Surrogate-model predictions

- wurtzite ZnO (space group P63mc), Li on Zn's site next to interstitial Fe: estimated HSE (remark: shallow levels aren't counted) ε(2+/+) − E_v 0.97 eV
- rutile TiO2 (space group P42/mnm), La_Ti–Ta_Ti center: estimated HSE (remark: shallow levels aren't counted) ε(0/−) − E_v 3.18 eV
- β-Ga2O3 (space group C2/m), B on Ga's site next to Ge on Ga's site: ML-estimated HSE (remark: shallow levels aren't counted) ε(2+/+) − E_v 0.29 eV
- C (space group Fd-3m), B on C's site next to interstitial vanadium (V, which isn't a vacancy): estimated HSE (remark: shallow levels aren't counted) ε(0/−) − E_v 4.86 eV
- 4H-SiC, Se_Si–Ti_Si center: ML-predicted HSE (remark: shallow levels aren't counted) ε(0/−) − E_v 2.88 eV
- monoclinic ZrO2 (space group P21/c), Ga on Zr's site next to W on Zr's site: estimated HSE (remark: shallow levels aren't counted) ε(3+/2+) − E_v 0.17 eV
- Si, Vac_Si–Co_i center: surrogate HSE (remark: shallow levels aren't counted) ε(−/2−) − E_v 1.11 eV
- GaAs, defect pair of a zinc dopant on a gallium site and interstitial vanadium: estimated HSE (remark: shallow levels aren't counted) ε(+/0) − E_v 0.77 eV
- α-quartz SiO2 (space group P3221), Ga on Si's site next to Sc on Si's site: ML-estimated HSE (remark: shallow levels aren't counted) ε(+/0) − E_v 0.53 eV
- 2H-MoS2 (space group P63/mmc), Mg on Mo's site next to O on S's site: surrogate HSE (remark: shallow levels aren't counted) ε(0/−) − E_v 0.36 eV
- α-BeO, Zr_Be–F_i center: ML-predicted HSE (remark: shallow levels aren't counted) ε(2+/+) − E_v 0.53 eV
- zinc blende SiGe (space group F-43m), Ga_Ge–In_Ge center, ordered mixed crystal: surrogate HSE (remark: shallow levels aren't counted) ε(−/2−) − E_v 0.26 eV